Estimates from a network trained on simulations:

| Crystal | Symmetry | Method | C66 [GPa] |
|---|---|---|---|
| Ca2Te3O8 | C2/c | ML-r2SCAN+U | 15.9 |
| Sr7Co3Si6Ag3Ir3 | Cm | ML-r2SCAN | 37.6 |
| K4Cu intermetallic | Cmce | ML-r2SCAN+rVV10 | 1.0 |
| Ce3AgSn2Te3Se7 | P4/mmm | ML-r2SCAN+rVV10 | 26.9 |
| Hg2Pt4InAs3 (mercury platinum indium arsenide) | P-4m2 | ML-r2SCAN | 16.6 |
| Ta2Rh5Ge (tantalum rhodium germanide) | P4/mmm | ML-r2SCAN | 103.4 |
| Cu2MnSnS4 (copper manganese tin sulfide) | I-42m | ML-r2SCAN and PBEsol+U | 40.1 |
| K3SiO3 | C2/m | ML-r2SCAN+rVV10 | 18.0 |
| Sr3MgMn2As8Pt6 | C2 | ML-r2SCAN | 31.1 |
| Ba3Al2Sb4 (barium aluminum antimonide) | C2/c | ML-r2SCAN+rVV10 | 19.1 |
| BePtSn3 intermetallic | P2_1/m | ML-r2SCAN | 34.7 |
| Ba2PdCuSi4 | Amm2 | ML-r2SCAN | 43.8 |
| Rh3CuAl4 intermetallic | Pmmm | ML-r2SCAN | 104.9 |
| SrIn2Se2S2 | Pc | ML-r2SCAN+rVV10 | 17.0 |
| CaPtNp2Si | I4mm | ML-r2SCAN | 37.2 |
| TiV2Pt6 | Immm | ML-r2SCAN | 141.2 |
| SnAsS3 | P21/c | ML-r2SCAN | 13.1 |
| Pb2InGeS5 | Cmc2_1 | ML-r2SCAN | 21.8 |
| Y9Th18Nb6N32 (yttrium thorium niobium nitride) | Pmm2 | ML-r2SCAN | 109.4 |
| Ba2ZnSb (barium zinc antimonide) | P2_1/m | ML-r2SCAN | 18.4 |
| Ni3Sb2As | Cmmm | ML-r2SCAN | 46.5 |
| Sr8MnTi3Si8O32 | P4 | ML-r2SCAN+U | 59.4 |
| Sr5FeRh6 | Immm | ML-r2SCAN | 27.2 |
| Sc5Pd4Zn intermetallic | P4/mmm | ML-r2SCAN | 49.2 |
| Na4InF7 (sodium indium fluoride) | P-1 | ML-r2SCAN | 24.1 |
| CrSeF | P2_1/m | ML-r2SCAN+rVV10 | 41.1 |
| LiCd2AlTe4 (lithium cadmium aluminum telluride) | I-4 | ML-r2SCAN+rVV10 | 19.5 |
| Ti2Ga3 intermetallic | P4/m | ML-r2SCAN | 77.4 |
| La5Ni6 intermetallic | Cmmm | ML-r2SCAN | 14.0 |
| SrLaCr2O8 (strontium lanthanum chromium oxide) | F222 | ML-r2SCAN+U | 20.6 |
| Ni2WO5 (nickel tungsten oxide) | P2_1/c | ML-r2SCAN+U | 69.9 |
| AlV3Ni3Bi2O15 | C2/c | ML-r2SCAN+U | 51.0 |